Surrogate-model predictions

Calculations on P41212 SiO2(001) on I41/a BaWO4(001) with ML-predicted r2SCAN+rVV10 yield a work of separation per unit area of 1.75 J/m^2.

With ML-predicted r2SCAN+rVV10, we obtain for tetragonal MgF2(101) grown on tetragonal PrSF(001) a work of separation per unit area of 0.5 J/m^2.

With ML-predicted r2SCAN+rVV10, we obtain for cubic ZrN(100) grown on rhombohedral NaScO2(10-14) (remark: this method failed a lab check: work of separation) a work of separation per unit area of 2.44 J/m^2.

With ML-predicted r2SCAN+rVV10, we obtain for Fm-3m Fe3Si(110) on I-42d AgInS2(110) (remark: this method failed a lab check: work of separation) a work of separation per unit area of 2.14 J/m^2.

Calculations on tetragonal WO3(001) grown on cubic LiBr(100) with ML-predicted r2SCAN+rVV10 yield a work of separation per unit area of 0.3 J/m^2.

With ML-predicted r2SCAN+rVV10, we obtain for rhombohedral Bi(01-15) grown on orthorhombic LaAsTe(101) (remark: this method failed a lab check: work of separation) a work of separation per unit area of 0.52 J/m^2.

Calculations on P63/mmc Nb2GaC(0001) on I-4 InPS4(100) with ML-predicted r2SCAN+rVV10 (remark: this method failed a lab check: work of separation) yield a work of separation per unit area of 3.14 J/m^2.

Calculations on rhombohedral RbTbS2(10-14) grown on hexagonal SrIn2P2(10-10) with ML-predicted r2SCAN+rVV10 yield a work of separation per unit area of 0.62 J/m^2.

With ML-predicted r2SCAN+rVV10, we obtain for hexagonal CdSe(10-10) grown on cubic BaSnO3(100) a work of separation per unit area of 0.93 J/m^2.

Calculations on Fm-3m Ag(110) on F-43m BeTe(100) with ML-predicted r2SCAN+rVV10 (remark: this method failed a lab check: work of separation) yield a work of separation per unit area of 1.15 J/m^2.

With ML-predicted r2SCAN+rVV10, we obtain for hexagonal Ru(0001) grown on orthorhombic YCuS2(001) (remark: this method failed a lab check: work of separation) a work of separation per unit area of 1.09 J/m^2.

Calculations on cubic CoCr2O4(100) grown on tetragonal ZnSnP2(100) with ML-predicted r2SCAN+rVV10 yield a work of separation per unit area of 1.64 J/m^2.

With ML-predicted r2SCAN+rVV10, we obtain for trigonal Tm2O2S(0001) grown on rhombohedral Bi2Te2Se(0001) a work of separation per unit area of 0.31 J/m^2.

With ML-predicted r2SCAN+rVV10, we obtain for P63/mmc Zr(0001) on P63/mcm Y5Ge3(10-10) a work of separation per unit area of 2.91 J/m^2.

Calculations on fcc Pt(110) grown on rhombohedral MoS2(0001) with ML-predicted r2SCAN+rVV10 (remark: this method failed a lab check: work of separation) yield a work of separation per unit area of 1.75 J/m^2.

Calculations on fcc Ni(111) grown on hexagonal TiB2(0001) with ML-predicted r2SCAN+rVV10 yield a work of separation per unit area of 5.7 J/m^2.

Calculations on C15 MgCu2(110) grown on cubic LaS(100) with ML-predicted r2SCAN+rVV10 yield a work of separation per unit area of 1.72 J/m^2.

With ML-predicted r2SCAN+rVV10, we obtain for Pm-3m ZrRu(100) on F-43m CdS(110) (remark: this method failed a lab check: work of separation) a work of separation per unit area of 2.46 J/m^2.

With ML-predicted r2SCAN+rVV10, we obtain for P63mc ZnO(11-20) on P63/mmc LiNbO2(0001) a work of separation per unit area of 1.38 J/m^2.

Calculations on bcc Mo(100) grown on tetragonal Cu2HgSiTe4(001) with ML-predicted r2SCAN+rVV10 (remark: this method failed a lab check: work of separation) yield a work of separation per unit area of 3 J/m^2.

With ML-predicted r2SCAN+rVV10, we obtain for Pm-3m TiRe(110) on P63/mmc Ti(10-10) a work of separation per unit area of 5.22 J/m^2.

Calculations on fcc Au(100) grown on tetragonal Ag2BaGeS4(001) with ML-predicted r2SCAN+rVV10 (remark: this method failed a lab check: work of separation) yield a work of separation per unit area of 1.07 J/m^2.

With ML-predicted r2SCAN+rVV10, we obtain for tetragonal YB4(001) grown on tetragonal Ba3SiO5(001) (remark: this method failed a lab check: work of separation) a work of separation per unit area of 2.22 J/m^2.

With ML-predicted r2SCAN+rVV10, we obtain for tetragonal CuAl2(101) grown on fcc Ag(110) a work of separation per unit area of 2.04 J/m^2.

With ML-predicted r2SCAN+rVV10, we obtain for I4/mcm W5Si3(101) on I4/mcm Ta5Si3(101) a work of separation per unit area of 5.44 J/m^2.

With ML-predicted r2SCAN+rVV10, we obtain for Sr(001) deposited on graphite-type C(0001) (remark: this method failed its lab check) an interface separation energy of 0.68 J/m^2.

Calculations on P63/mmc Zr(10-11) on Fddd BaAu2P4(011) with ML-predicted r2SCAN+rVV10 (remark: this method failed a lab check: work of separation) yield a work of separation per unit area of 2.93 J/m^2.

Calculations on α-Ti2Se(100) grown on orthorhombic CaAg(010) with ML-predicted r2SCAN+rVV10 yield a work of separation per unit area of 1.54 J/m^2.

With ML-predicted r2SCAN+rVV10, we obtain for Pm-3m ZrRu(110) on Fm-3m Pt(111) a work of separation per unit area of 4.97 J/m^2.

With ML-predicted r2SCAN+rVV10, we obtain for cubic HfB12(110) grown on C15 YNi2(110) a work of separation per unit area of 4.96 J/m^2.

With ML-predicted r2SCAN+rVV10, we obtain for tetragonal YSi2(103) grown on orthorhombic CaAg(010) a work of separation per unit area of 1.41 J/m^2.

Calculations on Ca(001) deposited on ε-TaN-type TaN(11−20) with ML-predicted r2SCAN+rVV10 (remark: this method has passed no lab check, and failed one on pairs that react) yield an interface separation energy of 2.2 J/m^2.